amorphous Dy2Si2O7 on Si by ML-r2SCAN with hybrid band edges (remark: a learned potential made the glass; this method failed a lab check; 4f levels left out) -> electron barrier 2.1 eV
interface between a-PrHoO3 and Ge by ML-r2SCAN with hybrid band edges (remark: a learned potential made the glass; this method failed a lab check; 4f levels left out) -> electron barrier 2.6 eV